Output of a DFT surrogate for real and hypothetical materials (not simulated directly)

compound, space group, theory, vibrational free energy (298 K) [meV/atom]
BaHg3OF7, Ccc2, ML-r2SCAN+U, -23